Read every value below as a machine-learned estimate of what the stated method would give, not as a calculation or measurement. Some random noise has been added.

Entry for the complex formed when an interstitial Cu atom joins a vacancy with three In on neighbouring lattice sites in Si: ML-estimated HSE06 sequential binding energy (energy with which the preformed neutral cluster holds one further neutral interstitial) = about 1.43 eV.
For interstitial Zn at the interface that SiGe(001) forms with Hf2Si (remark: an idealized interface), the interfacial segregation energy (energy at the preferred interface site, taking the semiconductor interior as zero) expected from ML-estimated r2SCAN is about -2.77 eV.
The pairing energy (isolated neutral defects minus neutral pair, positive if bound) obtained with ML-estimated HSE06 for interstitial Sc immediately neighbouring C at an interstitial site in SiGe, ordered as zinc blende (the real alloy is random) is 2.1 eV.
The binding energy (neutral pair relative to its separate neutral parts, positive if bound) obtained with ML-estimated HSE06 for Pt at a site normally held by Ge paired with a single Co atom replacing Ge at nearest-neighbour distance in SiGe is about 0.1 eV.
Result for a vacancy whose nearest neighbours include one Sn in Si after capturing a single Cr interstitial, ML-estimated HSE06 level, interstitial binding energy (relative to the existing neutral cluster and a distant neutral interstitial, positive if bound): 2.35 eV.
What does ML-estimated r2SCAN give for the energy of segregation (dopant at the optimal interface site minus dopant in the semiconductor) of the TiAl/Ge(111) heterointerface hosting In occupying one Ge site (remark: an idealized interface)? -1.0 eV.
Going by ML-estimated HSE06, the binding energy (separated minus paired, all defects neutral) for a single Al atom replacing Si next to interstitial Fe in SiGe (F-43m) should be about 1.37 eV.
ML-estimated HSE06 | a pair of adjacent defects in SiGe comprising one Sc atom in an interstitial position and Ni occupying one Ge site | pair stabilization energy (energy saved by combining two neutral defects into a neutral complex) | 2.07 eV
We consider a film of Au(111) on rock salt-type VC(001) with 1/3 ML of Cr at the interface (remark: not checked against measurements), for which the ML-estimated r2SCAN relaxed work of adhesion is 1.76 J/m².
Question: For a film of Ag(001) on ZrN(001) (rock salt structure) with 3.8 H atoms per square nanometre at the interface (remark: this method has passed no lab check, and failed one on pairs that react), what is the relaxed work of separation (impurity left on the energetically preferred surface) in ML-estimated r2SCAN+rVV10? Answer: 1.6 J/m2.
The ML-estimated HSE06 result for the interstitial detachment energy (cost of moving the added interstitial far from the cluster, all species neutral) of the defect in germanium made by adding a single H interstitial to the vacancy-dopant cluster N4V is about 2.4 eV.
This section concerns an extra Pd atom between lattice sites at the ZrSi2 (C49)/SiGe(001) interface (remark: an idealized interface), whose solute segregation energy (energy with the dopant at its preferred interface site less that with it in the semiconductor) in ML-estimated r2SCAN is -1.76 eV.
In the ML-estimated HSE06 description of Hf0.5Zr0.5O2 in hafnia's polar orthorhombic form, with Hf and Zr in alternate (001) planes containing As at a site normally held by O and substitutional As on the O site as nearest neighbours, the binding energy (neutral pair relative to its separate neutral parts, positive if bound) is 2.0 eV.
According to ML-estimated r2SCAN, the interface segregation energy (lowest-energy interface site minus semiconductor bulk site) for a single C interstitial at the buried interface of NiSi2-covered Ge(001) (remark: an idealized interface) equals -1.7 eV.
As for the In(101)-on-C54-type TiSi2(010) interface carrying Cl at 0.56 monolayer coverage (remark: this method has passed no lab check, and failed one on pairs that react), the relaxed work of separation with ML-estimated r2SCAN+rVV10 comes out at about 0.7 J/m2.
The ML-estimated r2SCAN+rVV10 result for the relaxed separation work of TiN(001) deposited over 4.9 Si atoms per square nanometre on rutile-type TiO2(100) (remark: this method failed a lab check: a work of adhesion's change between two substrates) is 0.78 J/m².
Within ML-estimated HSE06, the pair dissociation energy (energy needed to split the neutral pair into isolated neutral defects) for MgO with Ag occupying one Mg site sitting right next to interstitial Fe comes to 5.5 eV.
For the capture energy (drop in energy on adding one neutral interstitial to the neutral cluster) of the complex formed when H at an interstitial site joins the Se3V cluster in Si, ML-estimated HSE06 yields 3.02 eV.
